Surrogate-model predictions

- baddeleyite-type hafnium(IV) oxide, Te_O-v_O pair: ML-predicted HSE06 (remark: shallow levels aren't counted) transition level above valence band (+6/+4) 0.67 eV
- aluminium nitride (AlN), Zn_Al-Nᵢ pair: surrogate HSE06 (remark: shallow levels aren't counted) transition level above valence band (+1/0) 1.23 eV
- ZrSiO4 (space group I41/amd), Ca on Si's site next to Li on Si's site: ML-estimated HSE06 (remark: shallow levels aren't counted) transition level above valence band (-3/-4) 3.29 eV
- molybdenite (moly disulfide) (space group P6₃/mmc), C_Mo-Mn_Mo pair: ML-predicted HSE06 (remark: shallow levels aren't counted) transition level above valence band (0/-1) 0.45 eV
- germanium (Ge), Pt_Ge-Kᵢ pair: ML-estimated HSE06 (remark: shallow levels aren't counted) transition level above valence band (+1/0) 0.21 eV
- hafnium zirconate (HfZrO₄) (space group Pc), La_Zr-Crᵢ pair, an ordered alloy: ML-predicted HSE06 (remark: shallow levels aren't counted) transition level above valence band (+2/+1) 2.25 eV
- β-Ga2O3 (space group C2/m), N on O's site next to Sn on Ga's site: estimated HSE06 (remark: shallow levels aren't counted) transition level above valence band (+2/+1) 1.1 eV
- gallium monoarsenide (GaAs), F_As-v_As pair: ML-estimated HSE06 (remark: shallow levels aren't counted) transition level above valence band (0/-1) 0.95 eV
- CuAu-I ordered InGaAs₂, Ba_In-N_As pair, an ordered alloy: ML-estimated HSE06 (remark: shallow levels aren't counted) transition level above valence band (0/-1) 0.08 eV
- 2H-tungsten(IV) sulfide, Li_W-Y_W pair: ML-HSE06 (remark: shallow levels aren't counted) transition level above valence band (0/-1) 0.39 eV
- HfSiO4 (space group I41/amd), C on Hf's site next to interstitial C: ML-predicted HSE06 (remark: shallow levels aren't counted) transition level above valence band (+2/+1) 3.43 eV
- indium monophosphide (InP), v_In-Naᵢ pair: ML-HSE06 (remark: shallow levels aren't counted) transition level above valence band (-1/-2) 0.47 eV
- bixbyite In2O3 (space group Ia-3), Mo on In's site next to a vacancy of O: surrogate HSE06 (remark: shallow levels aren't counted) transition level above valence band (+2/+1) 2.16 eV
- 4H-carborundum, B_C-Ta_C pair: surrogate HSE06 (remark: shallow levels aren't counted) transition level above valence band (+2/+1) 0.33 eV
- h-boron nitride (space group P6₃/mmc), complex formed by N-site Se and interstitial vanadium: ML-estimated HSE06 (remark: shallow levels aren't counted) transition level above valence band (+2/+1) 2.47 eV
- α-quartz silicon(IV) oxide, Li_Si-N_O pair: estimated HSE06 (remark: shallow levels aren't counted) transition level above valence band (-3/-4) 6.09 eV
- β-trisilicon tetranitride, Ga_Si-Li_Si pair: ML-predicted HSE06 (remark: shallow levels aren't counted) transition level above valence band (-2/-3) 2.46 eV
- 2H-tungsten(IV) selenide, Ga_W-Na_W pair: ML-estimated HSE06 (remark: shallow levels aren't counted) transition level above valence band (-2/-3) 1.02 eV
- gallium mononitride (GaN), Y_Ga-Cᵢ pair: ML-estimated HSE06 (remark: shallow levels aren't counted) transition level above valence band (+2/+1) 1.18 eV
- cubic yttrium sesquioxide (space group Ia3̄), Ge_Y-Lu_Y pair: ML-HSE06 (remark: shallow levels aren't counted) transition level above valence band (-2/-3) 5.25 eV
- magnesium monoxide (MgO), v_Mg-v_Mg pair: ML-HSE06 (remark: shallow levels aren't counted) transition level above valence band (-1/-2) 1.35 eV
- zinc monoxide (ZnO), Ta_Zn-Ti_Zn pair: ML-HSE06 (remark: shallow levels aren't counted) transition level above valence band (+4/+3) 1.36 eV
- anatase titanium(IV) oxide, Li_Ti-Y_Ti pair: estimated HSE06 (remark: shallow levels aren't counted) transition level above valence band (-2/-4) 1.75 eV
- wurtzite beryllium monoxide (space group P6₃mc), B_Be-Ti_Be pair: ML-estimated HSE06 (remark: shallow levels aren't counted) transition level above valence band (+1/-1) 6.96 eV
- rutile tin(IV) oxide, Sb_Sn-Sc_Sn pair: estimated HSE06 (remark: shallow levels aren't counted) transition level above valence band (+2/+1) 0 eV
- monoclinic zirconium(IV) oxide, Sc_Zr-Kᵢ pair: ML-estimated HSE06 (remark: shallow levels aren't counted) transition level above valence band (+1/0) 0.42 eV
- zinc-blende ZnS (space group F-43m), Nb on Zn's site next to interstitial Cl: ML-estimated HSE06 (remark: shallow levels aren't counted) transition level above valence band (0/-1) 2.93 eV
- disilicon dinitride oxide (Si₂N₂O) (space group Cmc2₁), Mg_Si-Te_N pair: ML-HSE06 (remark: shallow levels aren't counted) transition level above valence band (+3/+2) 0.61 eV
- zinc-blende ZnSe (space group F-43m), B on Zn's site next to Si on Se's site: ML-HSE06 (remark: shallow levels aren't counted) transition level above valence band (+1/0) 0.68 eV
- hexagonal lanthanum sesquioxide, I_O-S_O pair: estimated HSE06 (remark: shallow levels aren't counted) transition level above valence band (+1/-1) 4.64 eV
- elemental silicon (Si), P_Si-Crᵢ pair: ML-estimated HSE06 (remark: shallow levels aren't counted) transition level above valence band (+1/0) 1.11 eV
- gallium monophosphide (GaP), Mg_Ga-Ti_Ga pair: ML-predicted HSE06 (remark: shallow levels aren't counted) transition level above valence band (0/-1) 1.36 eV